A fitted model's guesses for possibly hypothetical materials.

Q: What does ML-r2SCAN+U give for TaMn2InP3O16 [Cmmm]?
A: The spectral extent of optical hyperbolicity is 0.202 eV.

Q: What does ML-r2SCAN give for Mg2 Rh3 Sc1 [#164]?
A: The spectral extent of optical hyperbolicity is 0.000 eV.

Q: What does ML-r2SCAN give for Sr2CaAu4Sn3 [P-4m2]?
A: The spectral extent of optical hyperbolicity is 0.000 eV.

Task: estimate the ML-r2SCAN result for Mn3Mg3Pt2Ag [P-62m].
Answer: spectral extent of optical hyperbolicity 0.000 eV

Q: What does ML-r2SCAN give for CrB2 (chromium diboride) [#191]?
A: The spectral extent of optical hyperbolicity is 0.000 eV.

Q: What does ML-r2SCAN give for Li8Dy7Ge10 [Cmmm]?
A: The spectral extent of optical hyperbolicity is 0.000 eV.

Task: estimate the ML-r2SCAN result for Ba1 Bi1 Ga1 Mg2 [#127].
Answer: spectral extent of optical hyperbolicity 0.219 eV

Task: estimate the ML-r2SCAN result for Co2 Hf4 Nb3 [#164].
Answer: spectral extent of optical hyperbolicity 0.000 eV